Estimated by a model fitted to DFT

Compound, Functional, Remark, Work of separation [J/m²]
Mn2Au (110)/Zn2PN3 (100) interface, estimated r2SCAN+rVV10, this method failed a lab check: work of separation, 1.55
Ca (111) in contact with rutile-type MgF2 (100), estimated r2SCAN+rVV10, this method failed a lab check: a work of adhesion's change between two substrates, 0.49